Within ML-DFT (r2SCAN), the Rh-In-Al-Sn compound Rh₆InAl₄Sn (P4/mmm) is found to have a shear modulus of 84 GPa.
Within ML-r²SCAN+rVV10, amorphous Al49Si22Ba20Ta9 oxide (remark: a learned potential made the glass) is found to have a Young's modulus of 77 GPa.
MgBeZn2O4 (Amm2) (at 300 K) was studied in ML-DFT (r2SCAN), where its isotopically pure lattice thermal conductivity equals 23 W/(m K).
The (001) surface of molybdenum uranium oxide (MoU₃O₁₂) (P-1) was studied in ML-DFT (r2SCAN), where its adsorption energy of H by r2SCAN equals -0.8 eV.
Within ML-DFT (r2SCAN), neutral V_O in Ba₃Ga₃NbGe₂O₁₄ (P321) (oxygen-rich environment) is found to have a formation energy of 3.7 eV.
Within ML-r²SCAN+U, Ba₄Ti₂MnGeO₁₁ (P-3m1) is found to have an estimated band gap of 2.1 eV.
Within ML-DFT (r2SCAN), P in Rh at 700 K is found to have a free energy of segregation to grain boundaries of -1.5 eV.
Within ML-DFT (r2SCAN), the (011) surface of Ag₅PS₄Br₂ (Amm2) is found to have a surface energy of 0.2 J/m2.
cesium rubidium telluride (CsRbTe) (F-43m) was studied in ML-r²SCAN+rVV10, where its estimated band gap equals 2.3 eV.
The (100) surface of Ag₈Fe₃Sc₄TiF₂₈ (Pm) was studied in ML-DFT (r2SCAN), where its surface energy equals 0.4 J/m2.
Within ML-DFT (r2SCAN), Zn₂GaO₂(BO₃) (Pbam) is found to have a hole mass of 2.5 m_e.
the La₀.₅Bi₀.₅Al₀.₇₅In₀.₂₅O₃–KTaₓNb₁₋ₓO₃ (x = 0.25) heterointerface (substrate: AgSbO₃(001)) was studied in an ML model of a dielectric-dependent hybrid + spin-orbit coupling (remark: this method failed a lab check), where its hole barrier from the first layer into the second equals 0.5 eV.
amorphous Si40Ga33In27 oxide was studied in ML-r²SCAN+rVV10 (remark: a learned potential made the glass), where its Young's modulus equals 86 GPa.
Within ML-DFT (r2SCAN), the Y-Ta-Cu-Ga compound Y₄Ta₂CuGa (R-3m) is found to have a bulk modulus of 79 GPa.
The (0001) surface of CeBe₆Al₂Zn₂Co₃ (P-62m) was studied in ML-DFT (r2SCAN), where its surface energy equals 1.7 J/m2.
W(111) (Pm-3n) on LaCuO₂(01-12) (R-3m) was studied in ML-r²SCAN+rVV10 with HSE06 band edges (remark: this method failed a lab check), where its electron barrier equals 1.4 eV.